Learned estimates of DFT results (not calculations).

Formula & Symmetry & System & Method & Result \\
\hline
Mg$_2$CrAsO$_6$ & P2$_1$/m & - & ML-r2SCAN+U and HSE06 & strongest infrared line's intensity 1225 km/mol \\
PbCu3V2O8Cl2 & Ibam & at 300 K & ML-r2SCAN & frequency below which heat is carried (50%) 58.1 cm-1 \\